Estimates for ideal, clean interfaces

Formula & Method & Remark & Work of separation [J/m^2] \\
\hline
cubic PtAl(110) on cubic SiGe(110) & surrogate r2SCAN+rVV10 & this method failed a lab check: work of separation & 2.71 \\
Heusler Co$_2$FeGa(111) on tetragonal Zr$_2$Ni(211) & surrogate r2SCAN+rVV10 & - & 4.63 \\
α-Ga(100) on cubic HfRu(110) & surrogate r2SCAN+rVV10 & - & 3.02 \\
Pb(001) bonded to delafossite-type PtCoO$_2$(01$\bar{1}$2) & surrogate r2SCAN+rVV10 & this method has passed no lab check, and failed one on pairs that react & 1.34 \\
Pd(001) bonded to TaN-terminated ε-Fe2N-type Ta$_2$N(11$\bar{2}$1) & surrogate r2SCAN+rVV10 & this method has passed no lab check, and failed one on pairs that react & 4.65 \\
monoclinic Li$_3$TaO$_4$(001) on orthorhombic Sr$_2$In$_2$O$_5$(100) & surrogate r2SCAN+rVV10 & - & 1.56 \\
hexagonal WN(0001) on triclinic HfZrO$_4$(101) [baddeleyite (-101)] & surrogate r2SCAN+rVV10 & this method failed a lab check: work of separation & 2.33 \\
α-MoGe$_2$(001) on tetragonal MoSi$_2$(101) & surrogate r2SCAN+rVV10 & - & 3.28 \\
body-centered tetragonal In(001) on α-V$_3$S(100) & surrogate r2SCAN+rVV10 & - & 2.23 \\
Pm-3m YAg(100) on Pnma Ni2Si(100) & surrogate r2SCAN+rVV10 & - & 4.23 \\
hexagonal BaAg$_5$(0001) on trigonal MgBr$_2$(0001) & surrogate r2SCAN+rVV10 & this method failed a lab check: work of separation & 0.38 \\
tetragonal ZnSnP$_2$(110) on orthorhombic Sr$_2$Nb$_2$O$_7$(010) & surrogate r2SCAN+rVV10 & - & 0.81 \\
hexagonal MnTe(10$\bar{1}$2) on tetragonal Ca$_3$BN$_3$(110) & surrogate r2SCAN+rVV10 & - & 0.87 \\
trigonal Ni$_2$In$_3$(01$\bar{1}$1) on stannite Cu$_2$CdGeTe$_4$(001) & surrogate r2SCAN+rVV10 & this method failed a lab check: work of separation & 1.02 \\
L10 MnPt(101) on rhombohedral AgScO$_2$(0001) & surrogate r2SCAN+rVV10 & this method failed a lab check: work of separation & 1.77 \\
cubic InP(111)B on cubic GaSb(111)B & surrogate r2SCAN+rVV10 & - & 1.52 \\